Please note that all values here are machine-learned estimates of the indicated method's results, not actual calculations or measurements. Some random noise has been added.

Result for the Pt (111)/O-terminated delafossite-type PtCoO₂ (0001) junction incorporating S impurities at 4.2e14 cm⁻² (remark: not checked against measurements), ML-estimated DFT (r2SCAN) level, impurity-modified work of separation: 0.0 J/m².
Our ML-estimated hybrid DFT (HSE06) estimate of the complex binding energy (neutral pair from neutral constituents, > 0 is attractive) for In on Si's site next to Ta on Si's site in diamond cubic Si (Fd-3m) is about 1.9 eV.
The table lists the ML-estimated hybrid DFT (HSE06) interstitial detachment energy (cost of moving the added interstitial far from the cluster, all species neutral) for the defect in diamond cubic silicon (No. 227) made by adding the Na interstitial to a vacancy decorated with three Zn on adjacent substitutional sites as 2.81 eV.
For Bi_Cu–Si_O in cuprite Cu2O, the ML-estimated hybrid DFT (HSE06) pairing energy (neutral defects, energy cost of separating the pair) is 1.4 eV.
What does ML-estimated hybrid DFT (HSE06) give for the binding energy of the added interstitial of the complex formed when an extra Ru atom between lattice sites joins a dopant-vacancy complex of composition In2V in diamond cubic Si (remark: all defects neutral)? 2.5 eV.
Method: ML-estimated hybrid DFT (HSE06); property: binding energy (positive if they attract) (between neutral defects); structure: the (Bi_O–Y_La) defect complex in hexagonal La2O3; value: 0.5 eV.
What does ML-estimated hybrid DFT (HSE06) give for the binding energy of the complex (> 0 is attractive) for neutral pair from neutral constituents of a nearest-neighbor Si_O–Br_O pair in rhombohedral lanthanum aluminate? 3.46 eV.
At the ML-estimated hybrid DFT (HSE06) level, the binding energy Eb (energy cost of separating the pair) for neutral pair from neutral constituents for the Ti–Ge complex (Tiᵢ–Ge_Zn) in cubic zinc telluride is 1.2 eV.
With ML-estimated hybrid DFT (HSE06), the pairing energy (> 0 is attractive) for neutral defects for Ca on Zn's site next to interstitial O in zinc-blende ZnSe (F-43m) is 0.88 eV.
When Ga on Ge's site next to Ga on Ge's site in diamond-cubic Ge (Fd-3m) is treated with ML-estimated hybrid DFT (HSE06), the E$_b$ (neutral defects, positive = bound) is 0.36 eV.
Note on LaGe on SiGe (110) with a substitutional Ga atom at the interface (remark: an idealized interface): interfacial dopant segregation energy with ML-estimated DFT (r2SCAN) is -0.6 eV.
